Rough figures, taken from calculations and perturbed at random

A complex of an O self-interstitial and a Zr-on-Ga substitution in beta-gallium(III) oxide was studied in approximate HSE, where its E_bind (energy cost of separating the pair) for Zr_{Ga}^{1+} + O_{i}^{1+} -> (Zr_{Ga}–O_{i})^{2+} equals -0.28 eV.
A complex of an In-on-Ga substitution and a C-on-N substitution in wurtzite gallium(III) nitride was studied in approximate HSE (remark: C_N–In_Ga(+5) may not be converged), where its (3+/5+) level relative to the valence band maximum equals 0.51 eV.
Within approximate HSE, a complex of an Y-on-Hf substitution and a Ba-on-Hf substitution in monoclinic hafnia (remark: Ba_Hf–Y_Hf(-1) has rearranged away from the named sites; the host may rearrange around Ba_Hf–Y_Hf(-1); the host may rearrange around Ba_Hf(0)) is found to have an E_bind (energy cost of separating the pair) for Ba_{Hf}^{0} + Y_{Hf}^{1-} -> (Ba_{Hf}–Y_{Hf})^{1-} of 0.45 eV.
C on O's site next to La on Zr's site in HfZrO4 in Pc (an ordered alloy) was studied in approximate HSE, where its E_bind (energy cost of separating the pair) for C_{O}^{1+} + La_{Zr}^{1-} -> (C_{O}–La_{Zr})^{0} equals 0.79 eV.